Values estimated by a neural network for materials that may not exist (not simulated directly)

trigonal manganese disulphide (MnS<sub>2</sub>) (space group P-3m1)
functional: ML-HSE06+D3
predicted band gap: 0.6 eV

rhombohedral KSbSeS<sub>2</sub> (space group R-3)
functional: ML-DD-RSH-CAM with spin-orbit coupling
predicted band gap: 2.3 eV

rhombohedral MgMnGeMo<sub>2</sub>O<sub>8</sub> (space group R3m)
functional: ML-HSE06
predicted band gap: 2.3 eV

orthorhombic aluminum tantalum nitride AlTa<sub>3</sub>N<sub>6</sub> (space group Cmcm)
functional: ML-G0W0 with spin-orbit coupling
predicted band gap: 1.7 eV

trigonal PaP<sub>2</sub>O<sub>6</sub>F<sub>2</sub> (space group P-3m1)
functional: ML-HSE06
predicted band gap: 3.5 eV

monoclinic neodymium manganese oxide NdMnO<sub>4</sub> (space group P2<sub>1</sub>/c)
functional: ML-HSE06
remark: 4f levels left out
predicted band gap: 2.8 eV

orthorhombic BaLaNaSe<sub>2</sub>S (space group Cmcm)
functional: ML-HSE06
predicted band gap: 2.7 eV

K15Rb5Cu4S4O8 (space group C222)
functional: ML-HSE06
predicted band gap: 2.7 eV

monoclinic gold tantalum fluoride Au<sub>2</sub>TaF<sub>3</sub> (space group P2<sub>1</sub>/m)
functional: ML-HSE06
predicted band gap: 0.0 eV

BiSb2S5 (space group C2)
functional: ML-HSE06
predicted band gap: 1.5 eV

KInB48As6P3 (space group P21)
functional: ML-HSE06
predicted band gap: 1.6 eV

monoclinic Sr<sub>2</sub>Ca<sub>2</sub>Te<sub>3</sub>As<sub>2</sub>Pb<sub>3</sub> (space group P2<sub>1</sub>/m)
functional: ML-HSE06
predicted band gap: 0.8 eV